MoOs4Al3 [I4/mmm] | ML-r²SCAN | shear modulus: 146 GPa